compound	symmetry	case	functional	remark	result
Sc8As3PTe4	R-3m	-	ML-r2SCAN meta-GGA	-	ħω_p 3.36 eV
TaP4S5Cl5	P-1	-	ML-r2SCAN+rVV10	-	estimated band gap 2.14 eV
GaNb3	Pm-3n	(100) facet	ML-r2SCAN meta-GGA	-	work function φ 3.92 eV
In4CdSrO8	R3	-	ML-DD-RSH-CAM	-	estimated band gap 3.60 eV
amorphous Al–Sb–Se (18 at.% Al, 22 at.% Sb and 60 at.% Se)	-	-	ML-r2SCAN with HSE06's shift	a learned potential made the glass; this method failed a lab check	estimated optical band gap (Tauc) 1.69 eV
nickel tantalate	Cc	paired Ni-on-Ta and Ta-on-Ni antisites, charge: 0	ML-r2SCAN meta-GGA	-	antisite pair formation energy (nearby sites) 1.43 eV
Ce(001) on top of HfSiO4(101)	-	-	ML-r2SCAN+rVV10 with HSE06 band edges	-	n-type barrier height 2.37 eV
amorphous La–As–Se (62 at.% La, 14 at.% As and 24 at.% Se)	-	-	ML-r2SCAN with HSE06's shift	a learned potential made the glass; this method failed a lab check	estimated optical band gap (Tauc) 2.38 eV